Surrogate-model predictions

[surrogate r2SCAN+rVV10] R-3m PtCoO2(0001)/P63mc ZnO(10-10) (remark: this method failed a lab check: work of separation): work of interfacial separation = 2.78 J/m^2
[surrogate r2SCAN+rVV10] Fm-3m Ag(110)/I-42m Cu2CdSiTe4(110) (remark: this method failed a lab check: work of separation): work of interfacial separation = 1.17 J/m^2
[surrogate r2SCAN+rVV10] Fdd2 PtF4(100)/P-3m1 HfS2(0001): work of interfacial separation = 0.23 J/m^2
[surrogate r2SCAN+rVV10] Fd-3m HfW2(111)/I4/mmm BaO2(001) (remark: this method failed a lab check: work of separation): work of interfacial separation = 5.32 J/m^2